Machine-learning estimates for possibly hypothetical materials (not calculations):

Task: estimate the ML-DFT-HSE06 result for a phosphorus vacancy defect (Vac_P) in Na4BeP2 [R-3m, no. 166] (remark: further charges may be stable).
Answer: (0/+) thermodynamic transition level above the valence band edge 1.87 eV